Compound; Space group; Method; Reflectance (450 nm) [%]
Ti5Sn intermetallic; P-62m; ML-r2SCAN meta-GGA; 53.7
SrPt5 intermetallic; P6/mmm; ML-r2SCAN meta-GGA; 60.5
CaAg10In2; Fmmm; ML-r2SCAN meta-GGA; 74.5
lithium iron germanide Li2FeGe; F-43m; ML-r2SCAN meta-GGA; 46.7